Surrogate-model predictions

1. zinc-blende GaP (F-43m), Ca on Ga's site next to interstitial Ni: ML-hybrid DFT (HSE06) pairing energy (positive means attraction) for (Ca_{Ga}-Niᵢ)[0] from Ca_{Ga}[−1] + Niᵢ[+1] 0.65 eV
2. wurtzite AlN (P6₃mc, #186), defect pair of a tin-for-aluminum substitution and an yttrium-for-aluminum substitution: ML-predicted hybrid DFT (HSE06) pairing energy (positive means attraction) for E_F = E_v + E_g/2 -0.02 eV
3. fluorite-type CaF₂ (Fm3̄m, #225), interstitial palladium diffusion, charge state 0: estimated hybrid DFT (HSE06) migration barrier 1.05 eV
4. 4H-SiC (P63mc), Mn on Si's site next to Ti on Si's site: ML-estimated hybrid DFT (HSE06) pairing energy (positive means attraction) for neutral pair from neutral constituents 0.2 eV
5. monoclinic ordered Hf₀.₅Zr₀.₅O₂ (Pc, #7), defect pair of a carbon-for-oxygen substitution and an iron interstitial defect, compositionally ordered alloy: ML-predicted hybrid DFT (HSE06) (remark: shallow levels aren't counted) charge-state transition level (0/−1) referenced to the VBM 3.51 eV
6. Cu2O (Pn-3m), Al migration by the interstitial mechanism, cuprite, charge +3: ML-predicted hybrid DFT (HSE06) migration barrier 0.77 eV
7. wurtzite ZnO (P63mc), C on Zn's site next to interstitial Zn: ML-predicted hybrid DFT (HSE06) pairing energy (positive means attraction) for neutral pair from neutral constituents 2.38 eV
8. cubic InP (F4̄3m, #216), defect pair of a carbon-for-phosphorus substitution and a gallium-for-indium substitution: ML-predicted hybrid DFT (HSE06) pairing energy (positive means attraction) for p-type limit, E_F = E_v -0.07 eV
9. 2H-MoS₂, defect pair of a scandium-for-molybdenum substitution and a hydrogen interstitial defect: ML-hybrid DFT (HSE06) (remark: shallow levels aren't counted) charge-state transition level (0/−1) referenced to the VBM 0.17 eV
10. GaN (P63mc), Cd migration by the vacancy mechanism, wurtzite, on Ga's site, paired with a vacancy of Ga, charge -3: ML-DFT (r2SCAN) migration barrier 2.14 eV
11. sinoite (Si₂N₂O), defect pair of antisite silicon on the oxygen sublattice and a cobalt interstitial defect: surrogate hybrid DFT (HSE06) (remark: shallow levels aren't counted) charge-state transition level (+1/0) referenced to the VBM 2.52 eV
12. tetragonal ZrO₂ (P4₂/nmc, #137), interstitial cobalt diffusion, charge state +2: surrogate DFT (r2SCAN) migration barrier 2.27 eV
13. hexagonal La₂O₃, defect pair of a carbon-for-lanthanum substitution and a lithium-for-lanthanum substitution: estimated hybrid DFT (HSE06) (remark: shallow levels aren't counted) charge-state transition level (−3/−5) under the CBM 1.01 eV
14. CdTe (F-43m), vanadium migration by the interstitial mechanism, zinc-blende, charge 0: ML-predicted DFT (r2SCAN) migration barrier 0.81 eV
15. ordered zincblende In₀.₅Ga₀.₅As (P4̄m2, #115), interstitial hafnium diffusion, charge state +4: surrogate DFT (r2SCAN) migration barrier 1.56 eV
16. orthorhombic HfO₂ (Pca2₁, #29), defect pair of an arsenic-for-hafnium substitution and a scandium-for-hafnium substitution: estimated hybrid DFT (HSE06) (remark: shallow levels aren't counted) charge-state transition level (+1/0) referenced to the VBM 0.68 eV
17. zircon-type ZrSiO₄, defect pair of a lithium interstitial defect and a nitrogen interstitial defect: ML-predicted hybrid DFT (HSE06) pairing energy (positive means attraction) for neutral pair from neutral constituents 4.06 eV
18. zincblende GaAs, defect pair of an aluminum-for-gallium substitution and a sulfur-for-arsenic substitution: ML-estimated hybrid DFT (HSE06) pairing energy (positive means attraction) for (Al_{Ga}-S_{As})[+1] from Al_{Ga}[0] + S_{As}[+1] 0.07 eV
19. zincblende AlAs (F4̄3m, #216), vacancy-assisted diffusion of substitutional bromine on arsenic sites, charge state -1: surrogate DFT (r2SCAN) migration barrier 3.13 eV
20. cubic MgO (Fm3̄m, #225), defect pair of a silver-for-magnesium substitution and an indium-for-magnesium substitution: ML-hybrid DFT (HSE06) (remark: shallow levels aren't counted) charge-state transition level (+1/0) referenced to the VBM 1.9 eV
21. cubic In₂O₃, defect pair of a molybdenum-for-indium substitution and a titanium-for-indium substitution: ML-predicted hybrid DFT (HSE06) (remark: shallow levels aren't counted) charge-state transition level (+4/+3) referenced to the VBM 1.4 eV
22. beta-Ga₂O₃ (C2/m, #12), defect pair of an indium-for-gallium substitution and a selenium-for-oxygen substitution: surrogate hybrid DFT (HSE06) (remark: shallow levels aren't counted) charge-state transition level (+2/0) under the CBM 2.75 eV
23. zincblende ZnS, defect pair of a cadmium-for-zinc substitution and a hydrogen interstitial defect: ML-predicted hybrid DFT (HSE06) pairing energy (positive means attraction) for (Cd_{Zn}-Hᵢ)[−1] from Cd_{Zn}[0] + Hᵢ[−1] 0.22 eV
24. diamond cubic Si (Fd-3m), Ag on Si's site next to Ga on Si's site: ML-predicted hybrid DFT (HSE06) pairing energy (positive means attraction) for (Ag_{Si}-Ga_{Si})[0] from Ag_{Si}[+1] + Ga_{Si}[−1] 1.16 eV
25. quartz (SiO₂) (P3₂21, #154), defect pair of a fluorine-for-oxygen substitution and a sodium interstitial defect: surrogate hybrid DFT (HSE06) pairing energy (positive means attraction) for (F_{O}-Naᵢ)[+2] from F_{O}[+1] + Naᵢ[+1] -1.07 eV
26. anatase TiO₂, defect pair of a beryllium-for-titanium substitution and an iron interstitial defect: ML-estimated hybrid DFT (HSE06) (remark: shallow levels aren't counted) charge-state transition level (+2/+1) under the CBM 2.66 eV
27. corundum (Al₂O₃), defect pair of a vacant aluminum site and a manganese interstitial defect: estimated hybrid DFT (HSE06) pairing energy (positive means attraction) for neutral pair from neutral constituents 10.42 eV
28. C (Fd-3m), interstitial Li next to interstitial Na: ML-predicted hybrid DFT (HSE06) pairing energy (positive means attraction) for neutral pair from neutral constituents 2.96 eV
29. monoclinic ZnGaInO₄ (P2/m, #10), defect pair of a boron-for-gallium substitution and a magnesium-for-zinc substitution, compositionally ordered alloy: ML-predicted hybrid DFT (HSE06) (remark: shallow levels aren't counted) charge-state transition level (+1/0) referenced to the VBM 0.26 eV
30. Ge-I, lutetium-vacancy complex: ML-hybrid DFT (HSE06) (remark: shallow levels aren't counted) charge-state transition level (−2/−3) referenced to the VBM 0.6 eV
31. zinc-blende SiGe (F-43m), B on Si's site next to interstitial Ge, an ordered alloy: ML-hybrid DFT (HSE06) (remark: shallow levels aren't counted) charge-state transition level (+1/−1) referenced to the VBM 0.85 eV
32. hcp Ti (P6₃/mmc, #194), vacancy-assisted diffusion of substitutional bismuth on titanium sites: ML-predicted DFT (r2SCAN) migration barrier 0.74 eV